Neural-network predictions for materials that may not exist.

At the ML-r²SCAN+rVV10 level, glassy In<sub>11</sub>Si<sub>15</sub>As<sub>9</sub>Te<sub>65</sub> (at.%) (remark: a learned potential made the glass) shows a modulus of elasticity in tension of 19.4 GPa. According to ML-r2SCAN meta-GGA, monoclinic Ca<sub>3</sub>TiO<sub>5</sub> (No. 11) has a predicted bandgap of 3.71 eV.